These calculated values have been blurred a little, so none is exact.

This section concerns cubic BN(100) on SrGeO₃(111̄), whose hole barrier from BN into SrGeO₃ in approximate r2SCAN+rVV10 with HSE06 band edges is 2.3 eV.
If approximate r2SCAN+rVV10 with HSE06 band edges is used for BaBiO₃(010) on SrCN₂(112̄0), the resulting hole barrier from BaBiO₃ into SrCN₂ is -0.13 eV.
Approximate r2SCAN+rVV10 with HSE06 band edges predicts the hole barrier from CaCd₂Sb₂ into RbTbS₂ for CaCd₂Sb₂(0001) on RbTbS₂(0001) (remark: 4f levels left out) to be about 0.06 eV.
In this work, the hole barrier from AgAlSe₂ into InGaO₃ for AgAlSe₂(101) on InGaO₃(112̄0) at the approximate r2SCAN+rVV10 with HSE06 band edges level is 2.07 eV.
The approximate r2SCAN+rVV10 with HSE06 band edges number for the hole barrier from InSe into HfO₂ of InSe(0001) [P6̄m2] on t-HfO₂(101) is 2.40 eV.
Entry for Fdd2 Ag2O3(110) on Fm-3m GeTe(111): approximate r2SCAN+rVV10 with HSE06 band edges hole barrier from Ag₂O₃ into GeTe = -1.8 eV.
The table lists the approximate r2SCAN+rVV10 with HSE06 band edges hole barrier from Ga₂Se₃ into Mg₂Si for Ga₂Se₃(010) on Mg₂Si(110) as -0.66 eV.
